Machine-learning estimates, not calculations

wurtzite GaN in #186, pair made of a nitrogen vacancy defect and fluorine in an interstitial position (Vac_N–Fᵢ) / ML-estimated DFT-HSE06 (remark: shallow levels aren't counted) / trap depth Ec − Et (2+/0): 2.01 eV
monoclinic HfO2 in P21/c, Y on Hf's site next to a vacancy of Hf / ML-DFT-HSE06 (remark: shallow levels aren't counted) / trap depth Ec − Et (1-/3-): 3.53 eV